ML estimates for real and hypothetical materials.

| Compound | Symmetry | Case | Method | Remark | Result |
|---|---|---|---|---|---|
| orthorhombic ordered CuGe0.5Si0.5TeS | #71 | Mg incorporated on the Cu sublattice (MgCu), in the growth that favours it most | ML-r²SCAN with HSE06 band edges | further charges may be stable | formation energy ΔE_f with the Fermi level at the center of the bandgap 1.1 eV |
| NaGa3(NO2)4(NO3)16 | P1 | - | ML-DFT-HSE06 | - | estimated bandgap 3.8 eV |